## BaAlH<sub>5</sub> (Pna2<sub>1</sub>)
ML-DFT (r2SCAN) results
size of hydrostatic d: 5.50 pC/N

## Re8Ni8BiRh7O48 (P42nm)
ML-r2SCAN+U and HSE06 results
size of hydrostatic d: 0.49 pC/N

## SrZnTeSe (P-4n2)
ML-r2SCAN+rVV10 and r2SCAN results
size of hydrostatic d: 0.14 pC/N

## LiYW<sub>3</sub>O<sub>8</sub> (P3m1)
ML-r2SCAN+U and HSE06 results
size of hydrostatic d: 0.97 pC/N

## MgCaO<sub>2</sub> (Pna2<sub>1</sub>)
ML-DFT (r2SCAN) results
size of hydrostatic d: 11.91 pC/N

## CuSiAsS (R3m)
ML-DFT (r2SCAN) results
size of hydrostatic d: 0.50 pC/N

## HgGe<sub>4</sub>P<sub>2</sub>S<sub>9</sub> (Cmc2<sub>1</sub>)
ML-r2SCAN+rVV10 and r2SCAN results
size of hydrostatic d: 10.40 pC/N

## Fe<sub>2</sub>PN<sub>3</sub> (Cmc2<sub>1</sub>)
ML-DFT (r2SCAN) results
size of hydrostatic d: 1.10 pC/N

## ScSn<sub>2</sub>O<sub>5</sub> (Cc)
ML-r2SCAN+U and HSE06 results
size of hydrostatic d: 4.91 pC/N

## Rb<sub>2</sub>SnTe<sub>3</sub>Pb<sub>3</sub>S<sub>2</sub> (Pca2<sub>1</sub>)
ML-r2SCAN+rVV10 and r2SCAN results
size of hydrostatic d: 5.92 pC/N

## CeAl<sub>3</sub>(BO<sub>3</sub>)<sub>4</sub> (R32)
ML-DFT (r2SCAN) results
size of hydrostatic d: 0.02 pC/N

## BeBaZnN<sub>2</sub> (I4mm)
ML-DFT (r2SCAN) results
size of hydrostatic d: 0.79 pC/N